# Learned estimates of DFT results for possibly hypothetical materials (not simulated directly)

ML-RPBE run on (0001)-oriented hexagonal Co3 Pt1 surface (P63/mmc, #194) finished: adsorption energy of atomic sulfur at the GGA-RPBE level = -1.5 eV
ML-r2SCAN+rVV10 run on Ni(111) on Pd2Si(11−21) (Fe2P structure) (remark: this method failed a lab check) finished: W_sep = 3.6 J/m²
ML-DFT-r2SCAN run on ThNi2In5 (Immm) finished: plasma frequency = 4.1 eV
ML-DFT-r2SCAN run on monoclinic Cu2 In1 Si1 Te4 (Pc, #7) finished: r2SCAN-BTE orientationally averaged lattice thermal conductivity at room temperature in the isotopically pure limit = 3 W m-1 K-1
ML-r2SCAN+rVV10 run on Fe(110) on top of Li2O(111) (remark: this method failed a lab check) finished: W_sep = 0.8 J/m²
ML-DFT-r2SCAN run on (100)-oriented monoclinic Dy1 N3 O9 surface (P21/c, #14) (remark: 4f levels left out) finished: E_vac − E_VBM = 8.5 eV
an ML model of the study of adsorption in HSE06 (starting from r2SCAN's structures) run on (11-20)-oriented rhombohedral Al1 As1 Te1 Zn1 surface (R3m, #160) finished: HSE06-calculated sulfur adsorption energy ΔE_S = -0.1 eV
ML-DFT-r2SCAN run on (112)-oriented orthorhombic P1 Pd1 surface (Pnma, #62) finished: workfunction = 5.1 eV
ML-r2SCAN+U+rVV10 run on MoTeO6 (R-3) finished: G = 103 GPa
ML-DFT-r2SCAN run on trigonal Mn2 Pt1 Sr1 Te6 (P-3m1, #164) finished: predicted electronic band gap = 0.0 eV
an ML model of a dielectric-dependent hybrid with spin–orbit coupling run on β-In0.5Ga1.5O3/β-AlGaO3 on β-Al0.5Ga1.5O3(010) (remark: this method failed a lab check) finished: band offset CBM(second layer) − CBM(first layer) = 1.7 eV
ML-DFT-r2SCAN run on triclinic Gd1 O4 Zr1 (P1, #1), temperature: 300 finished: r2SCAN-BTE orientationally averaged lattice thermal conductivity at room temperature in the isotopically pure limit = 5 W m-1 K-1